According to ML-r2SCAN+rVV10, h-BN monolayer supported on PtTe2 has an unrelaxed separation energy per unit area of 0.25 J m-2. At the ML-r2SCAN+rVV10 level, PdSe2 monolayer supported on Ti(10-11) shows an unrelaxed separation energy per unit area of 6.37 J m-2.